Machine-learning estimates, not calculations

{"compound": "2H-WS2", "space_group": "#194", "system": "Zr_W-Zr_W pair", "method": "surrogate DFT-HSE06", "E_bind ((Zr_W-Zr_W)²⁻ from Zr_W¹⁻ + Zr_W¹⁻, positive = bound) [eV]": 0.02}
{"compound": "rutile TiO2", "space_group": "#136", "system": "Ta_Ti-Se_O pair", "method": "ML-estimated DFT-HSE06", "E_bind ((Se_O-Ta_Ti)³⁺ from Se_O²⁺ + Ta_Ti¹⁺, positive = bound) [eV]": -0.13}